Rough figures, taken from calculations and perturbed at random

wurtzite ZnO, nearest-neighbour pair of one Na atom in place of a host Zn atom and one Li atom in place of a host Zn atom by approximate HSE06 (remark: Li_Zn probably holds its hole too weakly here; a level of Na_Zn may be missing) => equilibrium binding energy at the conduction band's bottom -0.56 eV
bixbyite In2O3, single Zn atom replacing In as a nearest neighbour of a single Zr atom replacing In by approximate HSE06 => energy lowering upon pairing, Zn_In(-1) + Zr_In(+1) → Zn_In–Zr_In(0) 0.75 eV